{"formula": "Mg2Rh", "sg": "I4/mmm", "xc": "ML-r2SCAN", "formation energy [eV/atom]": -0.41}
{"formula": "ScSbO4", "sg": "P2/c", "case": "oxygen vacancy (V_O)", "xc": "ML-DD-RSH-CAM", "remark": "further charges may be stable", "acceptor ionization energy (1-/0) [eV]": 5.53}
{"formula": "Mo3Al2", "sg": "Pmmm", "xc": "ML-r2SCAN", "formation energy [eV/atom]": -0.18}
{"formula": "Hf3Si on top of amorphous Al2O3, with 7 O/nm² at the interface", "xc": "ML-r2SCAN", "remark": "a learned potential made the glass", "unrelaxed interfacial separation energy per unit area [J/m^2]": 2.60}
{"formula": "CsMnSb", "sg": "P4/nmm", "xc": "ML-r2SCAN", "static k value": 10.8}
{"formula": "ZnxCd1−xSe (x = 0.875)/Si0.09375Ge0.78125Sn0.125 heterojunction, (001) orientation, at the in-plane lattice constant of AlAs0.9375Sb0.0625", "xc": "ML-HSE06 with spin–orbit coupling", "remark": "this method failed a lab check", "conduction band offset (second layer relative to the first layer) [eV]": -0.04}
{"formula": "Zn2MnO3", "sg": "Pmc2_1", "xc": "ML-HSE06", "estimated energy band gap [eV]": 1.85}
{"formula": "Gd2Zn3Bi2O6F6", "sg": "P3m1", "xc": "ML-GW (G0W0 from r2SCAN)", "estimated energy band gap [eV]": 4.53}
{"formula": "ZrO2(001) [P4_2/nmc]/TaN(100) [Fm-3m] interface", "xc": "ML-r2SCAN+rVV10", "remark": "this method failed a lab check", "ideal work of separation [J/m^2]": 2.35}
{"formula": "a-Si–Al–O–N (33 at.% Si, 4.1 at.% Al, 44.7 at.% O and 18.3 at.% N)", "xc": "ML-r2SCAN+rVV10", "remark": "a learned potential made the glass", "elastic modulus (E) [GPa]": 121}
{"formula": "GaSb/amorphous Al0.8Sc0.2O1.5 interface", "xc": "ML-r2SCAN with hybrid band edges", "remark": "a learned potential made the glass; this method failed a lab check", "electron injection barrier [eV]": 2.49}
{"formula": "TlNi3S3(01-12)", "sg": "R-3", "xc": "ML-r2SCAN+rVV10", "surface energy per unit area [J/m^2]": 0.60}
{"formula": "SrTiNiP2", "sg": "I-4m2", "xc": "ML-r2SCAN", "estimated energy band gap [eV]": 0.00}
{"formula": "film of TaCr2 on β-Ga2O3(001)", "xc": "ML-r2SCAN", "energy per unit interface area [J/m^2]": -0.08}
{"formula": "PbTe", "sg": "Fm-3m", "case": "substitutional oxygen impurity at the tellurium site (O_Te), under the most favorable growth conditions for the defect", "xc": "ML-r2SCAN+rVV10 with HSE06 band edges", "remark": "further charges may be stable", "defect formation energy at mid-gap [eV]": 1.17}
{"formula": "Al16O23", "sg": "P1", "xc": "ML-r2SCAN, quasi-harmonic to first order", "α_V/3 at 300 K (r2SCAN) [×10⁻⁶ K⁻¹]": 5.0}